# Predictions of a model fitted to DFT for real and hypothetical materials (not simulated directly)

Calculations on Ir₂GaAl (space group Fm-3m) with ML-r²SCAN yield a real relative permittivity (n² − k²) at 633 nm of 3.2.
Calculations on Ag₂HgSnS₄ (space group Pc) with ML-r2SCAN+rVV10 and r2SCAN yield a binding energy E_pol of a hole polaron of 23.3 meV.
With ML-r²SCAN, we obtain for Hf₃Nb₃Mo₄IrAu (space group P-4) a speed of sound (longitudinal) of 5.00 km/s.
Calculations on Na3Lu3Al9AgS20 (space group P-1) with ML-r2SCAN shifted to the HSE06 gap yield a 589 nm absorption coefficient due to k-conserving transitions of 0.0 per μm.
Calculations on Pt(111)/X1 oxyorthosilicate-type La₂SiO₅(−101) with ML-r2SCAN+rVV10 yield an interlayer distance at the interface of 2.05 angstrom.
Calculations on Bi6MgO8(SeO4)2 (space group C2) with ML-r2SCAN + spin-orbit coupling yield a r²SCAN energy gap with spin-orbit interaction of 2.89 eV.
Calculations on Hf₅Zr₂GaCoIr₃ (space group R-3m) with ML-r²SCAN yield a cohesive energy with SOC of 6.40 eV atom⁻¹.
Calculations on Cs₂Mg₅B₄N₈ (space group C2/c) (at 300 K) with ML-r²SCAN yield a ρc_v of 1.83 MJ/(m³ K).